Estimates for ideal, clean interfaces

formula, functional, remark, work of separation W_sep [J/m²]
Pm-3m VTc(111) on Fm-3m SrSe(100), estimated r2SCAN+rVV10, this method failed a lab check: work of separation, 1.26
hexagonal NbAu2(10-10)/rhombohedral Sb2Te2Se(0001) interface, estimated r2SCAN+rVV10, this method failed a lab check: work of separation, 1.99
tetragonal Sn(101)/orthorhombic AuSn4(001) interface, estimated r2SCAN+rVV10, -, 0.97
P213 PdGa(100) on P42/mmc PtS(101), estimated r2SCAN+rVV10, this method failed a lab check: work of separation, 1.77